A fitted model's guesses for materials that may not exist

Calculations on ScCrNbB$_6$ (R3m) with ML-r²SCAN yield a room-temperature resistivity of 18.8 μΩ cm.

Calculations on MoMg (Cmcm) with ML-GGA-PBEsol yield a room-temperature resistivity of 25.2 μΩ cm.

With ML-r²SCAN, we obtain for Li$_3$Mg$_3$Zn$_3$Mo$_2$Ir$_{10}$ (Cmcm) a room-temperature resistivity of 11.5 μΩ cm.

With ML-r²SCAN, we obtain for Zr$_3$PtCu$_2$Al$_3$ (P-62m) a room-temperature resistivity of 51 μΩ cm.

With ML-r²SCAN, we obtain for Y$_2$MnBBi (C2) a room-temperature resistivity of 108 μΩ cm.

Calculations on Ta$_9$Zn$_8$Ir$_4$ (P6$_3$/m) with ML-r²SCAN yield a room-temperature resistivity of 84 μΩ cm.

Calculations on VCo$_2$Ni$_4$Rh (C2/m) with ML-r²SCAN yield a room-temperature resistivity of 18.3 μΩ cm.

Calculations on Li4La4SiSn3 (C2/m) with ML-r²SCAN yield a room-temperature resistivity of 118 μΩ cm.

With ML-r²SCAN, we obtain for Mn$_4$Ni$_{15}$Sn (I-43m) a room-temperature resistivity of 8.9 μΩ cm.

With ML-r²SCAN, we obtain for VZn$_2$ (Cmmm) a room-temperature resistivity of 21.8 μΩ cm.

With ML-GGA-PBEsol, we obtain for ZrAs (Imm2) a room-temperature resistivity of 33.8 μΩ cm.

With ML-r²SCAN, we obtain for TiVAl4B12 (P6mm) a room-temperature resistivity of 12.5 μΩ cm.

With ML-r²SCAN, we obtain for SmAu2Si2 (I4/mmm) a room-temperature resistivity of 16.2 μΩ cm.

With ML-r²SCAN, we obtain for LiBaAg$_2$Sb$_2$ (P-3m1) a room-temperature resistivity of 32.4 μΩ cm.

Calculations on YSr (P4/mmm) with ML-r²SCAN yield a room-temperature resistivity of 53 μΩ cm.

Calculations on Ga$_6$C$_5$ (C2/m) with ML-r²SCAN yield a room-temperature resistivity of 38.8 μΩ cm.

With ML-PBEsol + spin-orbit coupling, we obtain for HfSi (Pnma) a room-temperature resistivity of 20.1 μΩ cm.

Calculations on PrMn$_2$Si$_2$ (I4/mmm) with ML-r²SCAN yield a room-temperature resistivity of 64 μΩ cm.

Calculations on Zr5Sb2C3 (R-3m) with ML-GGA-PBEsol yield a room-temperature resistivity of 22.6 μΩ cm.

Calculations on TbCoGe (P6$_3$mc) with ML-r²SCAN yield a room-temperature resistivity of 92 μΩ cm.

Calculations on V$_2$Se (C2/m) with ML-r²SCAN yield a room-temperature resistivity of 148 μΩ cm.

Calculations on Ta2VSe2Te4 (R3m) with ML-GGA-PBEsol yield a room-temperature resistivity of 159 μΩ cm.

With ML-r²SCAN, we obtain for LaRh$_2$ (I4/mmm) a room-temperature resistivity of 25.0 μΩ cm.

With ML-GGA-PBEsol, we obtain for K$_2$SrIn$_7$ (Cmcm) a room-temperature resistivity of 49 μΩ cm.